Surrogate-model predictions

ML-predicted r²SCAN+rVV10 predicts that I-42m Cu2HgSiTe4(001) on P63mc KSnAs(10-10) has an ideal work of separation (W$_{sep}$) of 0.55 J/m^2.

ML-predicted r²SCAN+rVV10 gives Pmmn Cu3Al(100) on P63/mmc AuSn(0001) an ideal work of separation (W$_{sep}$) of 2.39 J/m^2.

ML-predicted r²SCAN+rVV10 predicts that titanium(0001) on a titanium aluminum carbide 312 (0001) substrate has an ideal work of separation (W$_{sep}$) of 4.38 J/m^2.

ML-predicted r²SCAN+rVV10 gives CoPt(100) on a Zr$_{5}$Si$_{3}$(0001) substrate an ideal work of separation (W$_{sep}$) of 4.43 J/m^2.

ML-predicted r²SCAN+rVV10 predicts that trinickel silicide (110) on a tungsten disilicide (001) substrate has an ideal work of separation (W$_{sep}$) of 4.87 J/m^2.

ML-predicted r²SCAN+rVV10 predicts that Mo$_{3}$Te$_{4}$(10$\bar{1}$1) on a rubidium hexachloroplatinate (100) substrate (remark: this method failed a lab check: work of separation) has an ideal work of separation (W$_{sep}$) of 0.4 J/m^2.

ML-predicted r²SCAN+rVV10 predicts that cesium hexachloroplatinate (110) on a cubic germanium telluride (110) substrate has an ideal work of separation (W$_{sep}$) of 0.24 J/m^2.

ML-predicted r²SCAN+rVV10 predicts that CoSn(10$\bar{1}$0) on a CoPt(001) substrate has an ideal work of separation (W$_{sep}$) of 3.99 J/m^2.

ML-predicted r²SCAN+rVV10 predicts that cobalt disilicide (110) on a LaZn(110) substrate has an ideal work of separation (W$_{sep}$) of 3.37 J/m^2.

ML-predicted r²SCAN+rVV10 gives I4/mmm Sr3Ti2O7(001) on P4/nmm LaOF(001) an ideal work of separation (W$_{sep}$) of 1.37 J/m^2.

ML-predicted r²SCAN+rVV10 gives barium tungstate (001) on a K$_{2}$PtS$_{2}$(011) substrate an ideal work of separation (W$_{sep}$) of 0.49 J/m^2.

ML-predicted r²SCAN+rVV10 predicts that tantalum disilicide (0001) on a LaCd(111) substrate has an ideal work of separation (W$_{sep}$) of 2.49 J/m^2.